Learned estimates of DFT results for possibly hypothetical materials

ML-r2SCAN+rVV10 with HSE06 band edges run on Fm3̄m yttrium monoselenide (100)/P4̄m2 InGaAs₂(001) [zincblende (100)] stack (remark: this method failed a lab check) finished: electron barrier = -0.16 eV
ML-r2SCAN+rVV10 with HSE06 band edges run on P4₂/nmc Nb₄O₅(100)/P6₃/m Ba₄Ta₂O₉(0001) stack (remark: this method failed a lab check) finished: electron barrier = 2.00 eV